{"formula": "Cu₂ScSr", "sg": "P4/mmm", "case": "(1 1 2) face", "xc": "ML-r2SCAN", "surface energy σ [J/m2]": 0.9}
{"formula": "Rb2Te", "sg": "Fm-3m", "case": "(331) surface", "xc": "ML-r2SCAN+rVV10", "surface energy σ [J/m2]": 0.2}